| Formula | Space group | Case | Method | Remark | Result |
|---|---|---|---|---|---|
| a-La2O3–Nb2O5–Al2O3 (48 mol% La2O3, 41 mol% Nb2O5, 11 mol% Al2O3) | - | - | ML-r2SCAN | a learned potential made the glass | static dielectric constant 21.4 |
| triclinic SrTi2O5 | P-1 | Sr–Ti antisite pair, charge: 0 | ML-r2SCAN | - | E_f (close antisite pair) 3.65 eV |
| cubic RbBaZrNbO6 | F-43m | - | ML-r2SCAN | - | high-frequency dielectric constant ε_∞ (r2SCAN) 5.00 |
| Ge (001)–CaAu5 interface | - | - | ML-r2SCAN with HSE06 band edges | this method failed a lab check | electron injection barrier 0.42 eV |
| cubic TbAs (100)/cubic Y2Ti2O7 (110) stack, lattice match 2 | - | - | ML-r2SCAN+rVV10 with HSE06 band edges | this method failed a lab check; 4f levels left out | electron injection barrier 0.63 eV |
| MgNiMn2 | Cmcm | - | ML-r2SCAN | - | shear elastic modulus 47.5 GPa |
| hexagonal Sc2Ru3Ir | P6_3/mmc | - | ML-r2SCAN | - | formation energy per atom -0.52 eV per atom |
| ZrAu4Al3 | R-3m | - | ML-HSE06+D3 | - | formation energy per atom -0.47 eV per atom |
| tetragonal XeF2 (110) deposited on cubic RuTe2 (110) | - | - | ML-r2SCAN+rVV10 | this method failed a lab check | interfacial work of separation 1.00 J/m^2 |
| Mo | Im-3m | dilute Ca solute | ML-r2SCAN | - | solution enthalpy referenced to the pure solute element 2.86 eV |
| cubic PbS (100) deposited on cubic ScAl3 (100), lattice match 2 | - | - | ML-r2SCAN+rVV10 | this method failed a lab check | interfacial work of separation 1.34 J/m^2 |
| Fe48Sn27Mo13B12 metallic glass (at.%) | - | - | ML-r2SCAN | a learned potential made the glass; the modulus is about 15% above a fully relaxed glass's | E-modulus 94 GPa |
| tetragonal Ti5GaAs2 | I4/mcm | - | ML-r2SCAN | - | shear elastic modulus 87 GPa |
| 2L-ThS3 | - | - | ML-r2SCAN+rVV10 | this method failed a lab check | work of adhesion 0.279 J/m^2 |
| monoclinic ordered K1.5Na0.5PbO3 | P2_1 | cobalt interstitial (Co_i) | an ML model of the study of a defect (r2SCAN+rVV10, against HSE06's band edges) | further charges may be stable | defect formation energy at mid-gap under the most favorable growth conditions 0.85 eV |
| monoclinic RhSnS | P2_1/c | sulfur-site chlorine (Cl_S) | ML-r2SCAN with HSE06 band edges | further charges may be stable | (+1/0) level relative to the valence band maximum 0.41 eV |